BeCaSi2As4 (space group I-4), point defect Ca_Be, under the most favorable growth conditions for the defect | ML-r2SCAN with HSE06 band edges (remark: further charges may be stable) | formation energy with the Fermi level at midgap: 1.37 eV
Mn4FeCo7Ga2Sn2 (space group Cmm2) | ML-PBEsol | predicted band gap: 0.00 eV
PbTiO3/Ba0.5Pb0.5HfO3 on LaAlO3(001) | an ML model of a dielectric-dependent hybrid + spin-orbit coupling (remark: this method failed a lab check) | valence band offset of PbTiO3 with respect to Ba0.5Pb0.5HfO3: 0.52 eV
Zn8Sn4Sb7P (space group P4mm) | ML-HSE06 | predicted band gap: 0.00 eV